{"formula": "a-Nb0.9Al0.1O2.4/SiGe stack", "xc": "ML-r²SCAN with hybrid band edges", "remark": "a learned potential made the glass; this method failed a lab check", "CBM of Nb0.9Al0.1O2.4 relative to SiGe [eV]": 0.46}
{"formula": "amorphous Ta0.6In0.4O2.1 on 4H-SiC", "xc": "ML-r²SCAN with hybrid band edges", "remark": "a learned potential made the glass; this method failed a lab check", "CBM of Ta0.6In0.4O2.1 relative to 4H-SiC [eV]": -0.22}